Machine-learning estimates, not calculations

## SiC (P63mc), Au migration by the vacancy mechanism, 4H, on C's site, paired with a vacancy of C, charge +1
ML-HSE06 hybrid DFT results
migration barrier: 4.11 eV